Predictions of a model fitted to DFT for possibly hypothetical materials:

When LaYPdCu (Amm2) is calculated with ML-r²SCAN, the shear modulus is 19 GPa.
When Ta-terminated Ta2B(001) with a Pd(001) overlayer is calculated with ML-r²SCAN+rVV10 (remark: this method failed a lab check), the ideal work of separation is 5.7 J/m2.
We ran ML-HSE06 on monoclinic BiSr2SbO6 (C2/m) and found that its high-frequency dielectric constant is 4.4.
When Na4CaP6O18 (P21/c) is calculated with ML-r²SCAN, the lattice contribution to the thermal conductivity at 300 K (directional average, single isotope per element, r2SCAN + BTE) is 1.0 W m-1 K-1.
When rhombohedral TiHf2Ge3O12 (R32) is calculated with ML-r²SCAN, the me* is 11 m₀.
We ran ML-r²SCAN+U+rVV10 on cubic CrTlRb2Br6 (Fm-3m) and found that its ΔEf is -1.4 eV per atom.
We ran ML-r²SCAN+rVV10 with HSE06 band edges on orthorhombic SrSn(111) on a trigonal GaPO4(0001) substrate (remark: this method failed a lab check) and found that its Schottky barrier height for electrons is 1.7 eV.
When tetragonal CuPd6Mg2 (P42/mnm) is calculated with ML-r²SCAN, the ħω_p is 4.4 eV.